Learned estimates of DFT results for materials that may not exist:

| crystal | space group | system | functional | remark | formation energy with Fermi level in mid gap [eV] |
|---|---|---|---|---|---|
| CdHgS2 | I-42d | Hg vacancy, in the growth that favours it most | ML-r2SCAN+rVV10 with HSE06 band edges | further charges may be stable | 1.91 |